Machine-learning estimates, not calculations

According to ML-predicted hybrid DFT (HSE06), Mg on Ga's site next to interstitial Be in CuAu-I ordered InGaAs2 in P-4m2 (an ordered alloy) has a binding energy (positive if they attract) (Mg_Ga(-1) + Be_i(+2) → Mg_Ga–Be_i(+1)) of 0.83 eV.
According to ML-estimated hybrid DFT (HSE06), interstitial C next to interstitial Co in theta-Al2O3 in C2/m has a binding energy (positive if they attract) (Fermi level at the valence band's top) of -2.35 eV.
According to estimated hybrid DFT (HSE06), the (Cu$_\text{i}$ + Na$_\text{i}$) complex in 3C-carborundum has a binding energy (positive if they attract) (Fermi level at the conduction band's bottom) of 0.92 eV.
According to ML-predicted hybrid DFT (HSE06), the (F$_\text{O}$ + Be$_\text{i}$) complex in monoclinic hafnium(IV) oxide in P2$_{1}$/c, No. 14 has a binding energy (positive if they attract) (Fermi level at the conduction band's bottom) of 0.99 eV.
According to ML-estimated hybrid DFT (HSE06), the (Ge$_\text{Si}$ + P$_\text{Si}$) complex in elemental silicon has a binding energy (positive if they attract) (Fermi level at the conduction band's bottom) of -0.01 eV.
At the ML-estimated hybrid DFT (HSE06) level, interstitial N next to interstitial Na in wurtzite AlN in P63mc shows a binding energy (positive if they attract) (N_i(-3) + Na_i(+1) → N_i–Na_i(-2)) of 2.43 eV.
According to ML-predicted hybrid DFT (HSE06), the (C$_\text{Zr}$ + Hf$_\text{Zr}$) complex in monoclinic zirconium(IV) oxide has a binding energy (positive if they attract) (C_Zr(+1) + Hf_Zr(0) → C_Zr–Hf_Zr(+1)) of 0.04 eV.
According to ML-predicted hybrid DFT (HSE06), Al on C's site next to interstitial Cl in C in Fd-3m has a binding energy (positive if they attract) (Al_C(-1) + Cl_i(+1) → Al_C–Cl_i(0)) of 2.12 eV.
At the estimated hybrid DFT (HSE06) level, Mg on Zn's site next to a vacancy of Zn in zinc-blende ZnS in F-43m shows a binding energy (positive if they attract) (Mg_Zn(0) + v_Zn(0) → Mg_Zn–v_Zn(0)) of 0.21 eV.
According to estimated hybrid DFT (HSE06), the (As$_\text{La}$ + C$_\text{i}$) complex in hexagonal lanthanum sesquioxide has a binding energy (positive if they attract) (As_La(0) + C_i(+2) → As_La–C_i(+2)) of 2.32 eV.
According to surrogate hybrid DFT (HSE06), the (Na$_\text{Si}$ + Si$_\text{N}$) complex in sinoite (disilicon dinitride oxide) has a binding energy (positive if they attract) (between neutral defects) of 5.36 eV.
At the ML-hybrid DFT (HSE06) level, the (Ge$_\text{In}$ + Sc$_\text{In}$) complex in bixbyite diindium trioxide shows a binding energy (positive if they attract) (between neutral defects) of 0.03 eV.
According to estimated hybrid DFT (HSE06), the (Lu$_\text{Si}$ + Sc$_\text{Si}$) complex in low quartz (silicon(IV) oxide) has a binding energy (positive if they attract) (Fermi level at the valence band's top) of 1.02 eV.
At the ML-hybrid DFT (HSE06) level, the (In$_\text{Ga}$ + F$_\text{i}$) complex in gallium monoarsenide shows a binding energy (positive if they attract) (In_Ga(0) + F_i(+1) → In_Ga–F_i(+1)) of -0.07 eV.
According to estimated hybrid DFT (HSE06), the (Cu$_\text{Si}$ + Re$_\text{Zr}$) complex in zirconium(IV) silicate in I4$_{1}$/amd, No. 141 has a binding energy (positive if they attract) (Cu_Si(-1) + Re_Zr(+2) → Cu_Si–Re_Zr(+1)) of 2.12 eV.
At the surrogate hybrid DFT (HSE06) level, the (Ti$_\text{Sn}$ + Y$_\text{Sn}$) complex in alpha-tin(II) oxide in P4/nmm, No. 129 shows a binding energy (positive if they attract) (Ti_Sn(0) + Y_Sn(+1) → Ti_Sn–Y_Sn(+1)) of 0.03 eV.
According to ML-hybrid DFT (HSE06), a vacancy of Zn next to interstitial F in wurtzite ZnO in P63mc has a binding energy (positive if they attract) (between neutral defects) of 2.05 eV.
At the estimated hybrid DFT (HSE06) level, a vacancy of Ge next to a vacancy of Ge in rutile GeO2 in P42/mnm shows a binding energy (positive if they attract) (v_Ge(-2) + v_Ge(-1) → v_Ge–v_Ge(-3)) of 1.31 eV.
At the estimated hybrid DFT (HSE06) level, Nb on In's site next to Sn on Ga's site in InGaZnO4 in P2/m (an ordered alloy) shows a binding energy (positive if they attract) (Nb_In(+2) + Sn_Ga(+1) → Nb_In–Sn_Ga(+3)) of -0.48 eV.
According to ML-estimated hybrid DFT (HSE06), Sb on W's site next to interstitial H in 2H-WS2 in P63/mmc has a binding energy (positive if they attract) (Sb_W(-1) + H_i(+1) → Sb_W–H_i(0)) of 0.83 eV.
At the surrogate hybrid DFT (HSE06) level, Ti on Si's site next to interstitial Mn in β-Si3N4 in P63/m shows a binding energy (positive if they attract) (Ti_Si(0) + Mn_i(0) → Ti_Si–Mn_i(0)) of 1.06 eV.
At the estimated hybrid DFT (HSE06) level, the (Ni$_\text{Ga}$ + Si$_\text{N}$) complex in gallium mononitride shows a binding energy (positive if they attract) (Ni_Ga(-1) + Si_N(0) → Ni_Ga–Si_N(-1)) of 0.94 eV.
According to ML-predicted hybrid DFT (HSE06), the (Ga$_\text{Ti}$ + Li$_\text{Sr}$) complex in tetragonal strontium titanium trioxide has a binding energy (positive if they attract) (Fermi level at the conduction band's bottom) of -0.08 eV.
According to ML-estimated hybrid DFT (HSE06), the (In$_\text{La}$ + P$_\text{Al}$) complex in rhombohedral lanthanum aluminium oxide has a binding energy (positive if they attract) (In_La(0) + P_Al(0) → In_La–P_Al(0)) of 0.25 eV.
At the ML-estimated hybrid DFT (HSE06) level, the (Ga$_\text{Sn}$ + Sc$_\text{Sn}$) complex in rutile tin(IV) oxide shows a binding energy (positive if they attract) (Fermi level at the conduction band's bottom) of -0.34 eV.
At the surrogate hybrid DFT (HSE06) level, As on Mo's site next to P on S's site in 2H-MoS2 in P63/mmc shows a binding energy (positive if they attract) (As_Mo(0) + P_S(-1) → As_Mo–P_S(-1)) of 0.42 eV.
At the ML-estimated hybrid DFT (HSE06) level, Ga on B's site next to P on B's site in BN in F-43m shows a binding energy (positive if they attract) (Fermi level at the valence band's top) of 0.01 eV.
According to estimated hybrid DFT (HSE06), B on W's site next to interstitial N in 2H-WSe2 in P63/mmc has a binding energy (positive if they attract) (between neutral defects) of 2.63 eV.
According to estimated hybrid DFT (HSE06), Al on Cd's site next to interstitial vanadium (V, which isn't a vacancy) in zinc-blende CdTe in F-43m has a binding energy (positive if they attract) (Fermi level at the valence band's top) of -0.54 eV.